Estimates, from a fitted model

For each compound: ML-estimated linear expansion coefficient [ppm/°C]; ML-estimated Debye characteristic temperature [K]; ML-estimated mean atomic volume [Å³]
Ag2RuO3: 9, 240, 12.96
TiAsHO5: 9, 480, 11.53
KGaC2O6: 19, 460, 11.69
Ti3Si0.67Ge0.33C2: 9, 750, 12.06
Na3NiH5 (space group Cmcm): 31, 420, 11.30
TiZr0.97Tb0.03F6.5: 1.2, 370, 16.82
YBe13 (space group Fm-3c): 9, 1000, 9.57
Ni(SbF6)2: 24, 280, 13.36
NbTe3: 14, 190, 26.6
K4Co2H2O5: 23, 290, 15.66
Zr2C0.25Ir0.75S: 7.9, 310, 17.45
KRbCr2O7: 28, 230, 17.17
MnAs2O4: 11, 300, 14.86
AgZn2CrTe4: 7.9, 180, 28.2
BC3ONS2F6: 29, 210, 14.38
K0.53La1.47Br3 (space group Pm-3m): 25, 160, 34.2